Approximate values from a learned model for possibly hypothetical materials (not simulated directly):

We ran ML-r2SCAN+U+rVV10 on FeOF₃ in P1̄, no. 2 (remark: without LO-TO splitting) and found that its highest zone-center phonon frequency is 1723 cm-1.